Machine-learned estimates follow: all values approximate what the named method would give, and none is a calculation or measurement. Some random noise has been added.

In the surrogate HSE06 description of the Cl_i defect and substitutional Mo on the B site in adjacent positions in the BN (F-43m) lattice (remark: all defects neutral), the binding energy is 1.07 eV.
Method: surrogate HSE06; property: pairwise binding energy; structure: an extra Pt atom between lattice sites with Bi on the O sublattice as its nearest neighbour in ZrO2 (remark: all defects neutral); value: about 3.4 eV.
The surrogate r2SCAN number for the segregation energy (dopant energy at the best interface site minus that inside the semiconductor) of a substitutional N atom placed at the Ag-on-SiGe(001) interface (remark: an idealized interface) is -0.98 eV.
According to surrogate HSE06, the neutral-state binding energy for a single Br atom replacing Si and the Na-on-Ge substitution on neighbouring sites in SiGe equals about 3.3 eV.
